Machine-learning estimates (not calculations)

Pd<sub>5</sub>Se<sub>8</sub>(20-1) (C2/m) was studied in ML-DFT-r2SCAN, where its work function equals 5.2 eV.